monoclinic Nb2TmTbS8 (Cm), (010) surface, from the bulk band edges
functional: ML-HSE06
remark: 4f levels left out
ionization potential: 6.55 eV